Within ML-HSE06+SOC, a Zn0.5Hg0.5Te/Cd0.875Hg0.125Te heterostructure, pseudomorphic on MgSe0.3125Te0.6875(110) (remark: this method failed a lab check) is found to have an electron barrier from the first layer into the second layer of 0.3 eV.
Within ML-r²SCAN+rVV10, amorphous La30.4Ba9.6Hf1.7O58.4 (remark: a learned potential made the glass) is found to have an elastic modulus of 63 GPa.